Estimates, from a fitted model

Columns: ML-estimated heat of formation [eV/atom]; ML-estimated thermal conductivity [W/(m K)]; ML-estimated Debye temperature θ_D [K]; ML-estimated volume per atom [Å³ per atom]
Cr2Pd6Mn | -0.18 25 310 14.61
PbMn2S4 | -0.73 1.3 240 20.9
GaW3N5 | -0.41 18 450 10.89
SbAl3 | -0.04 32 310 21.3
Cs2Pb3I2Cl10 | -1.25 0.32 120 33.0
DySeI | -1.90 1.8 160 34.3
CaAl0.95Co0.05SiO4F | -3.50 4.9 700 10.72
SrSi4 | -0.24 16 420 20.6